ML estimates for materials that may not exist (not calculations)

orthorhombic Ca12HfAs10 (Pnma, No. 62) by ML-r2SCAN+rVV10 shifted to the HSE06 gap → refractive index along the c axis at 589 nm 3.74
orthorhombic Ba10HfSi3Te4 (Iba2, No. 45) by ML-r2SCAN+rVV10 shifted to the HSE06 gap → refractive index along the c axis at 589 nm 3.16
orthorhombic C3H5CdNO2S (P2_12_12_1, No. 19) by ML-r2SCAN+rVV10 shifted to the HSE06 gap → refractive index along the c axis at 589 nm 1.87
orthorhombic EuInAt3 (Cmcm, No. 63) by ML-r2SCAN+rVV10 shifted to the HSE06 gap → refractive index along the c axis at 589 nm 2.48
Ca2TeF2 (I4/mmm) by ML-r2SCAN+rVV10 shifted to the HSE06 gap → refractive index along the c axis at 589 nm 2.09
orthorhombic PuOBr2 (Immm, No. 71) by ML-r2SCAN+rVV10 shifted to the HSE06 gap → refractive index along the c axis at 589 nm 2.19
orthorhombic Hf3Mg4ZrN8 (Pnma, No. 62) by ML-r2SCAN shifted to the HSE06 gap → refractive index along the c axis at 589 nm 2.75
Mg3In2O6 (R3m) by ML-r2SCAN shifted to the HSE06 gap → refractive index along the c axis at 589 nm 1.85
orthorhombic K2RbNaHf2Se6 (Cmcm, No. 63) by ML-r2SCAN+rVV10 shifted to the HSE06 gap → refractive index along the c axis at 589 nm 2.63
rhombohedral KSm(SeO4)2 (R-3, No. 148) by ML-r2SCAN shifted to the HSE06 gap → refractive index along the c axis at 589 nm 1.70
CsInF6 (R-3m) by ML-r2SCAN shifted to the HSE06 gap → refractive index along the c axis at 589 nm 1.50
orthorhombic Cs3CoO3 (Cmcm, No. 63) by ML-r2SCAN+U+rVV10 shifted to the HSE06 gap → refractive index along the c axis at 589 nm 1.88
AlInGa3N5 (P21) by ML-r2SCAN+rVV10 shifted to the HSE06 gap → refractive index along the c axis at 589 nm 2.33
Ag5(SbS4)F2 (Amm2) by ML-r2SCAN shifted to the HSE06 gap → refractive index along the c axis at 589 nm 2.79
Be3Si2GeN6 (R3) by ML-r2SCAN shifted to the HSE06 gap → refractive index along the c axis at 589 nm 2.08
MgTiO3 (R3c) by ML-r2SCAN shifted to the HSE06 gap → refractive index along the c axis at 589 nm 2.11
monoclinic NaCd(OCN)3 (C2, No. 5) by ML-r2SCAN shifted to the HSE06 gap → refractive index along the c axis at 589 nm 1.67
orthorhombic KNaB2O(AsO4)2 (Pnma, No. 62) by ML-r2SCAN shifted to the HSE06 gap → refractive index along the c axis at 589 nm 1.61
tetragonal AgAlSiTe4 (I-4, No. 82) by ML-r2SCAN+rVV10 shifted to the HSE06 gap → refractive index along the c axis at 589 nm 3.37
trigonal K2NbF6 (P-3m1, No. 164) by ML-r2SCAN shifted to the HSE06 gap → refractive index along the c axis at 589 nm 1.51
Ni3HfO2F6 (R-3m) by ML-r2SCAN+rVV10 shifted to the HSE06 gap → refractive index along the c axis at 589 nm 1.68
rhombohedral Tl3SmBr6 (R-3, No. 148) by ML-r2SCAN+rVV10 shifted to the HSE06 gap → refractive index along the c axis at 589 nm 2.07
ZnAu2(SO4)4 (Fdd2) by ML-r2SCAN shifted to the HSE06 gap → refractive index along the c axis at 589 nm 1.86
FeSbO4 (Cmmm) by ML-r2SCAN shifted to the HSE06 gap → refractive index along the c axis at 589 nm 2.25